Learned estimates of DFT results for known or invented materials (not calculations).

1. tetragonal Hf3Ti2Al5GaFe in P4/mbm: ML-r²SCAN λ × ρ_0 26.8 ×10⁻¹⁶ Ω m²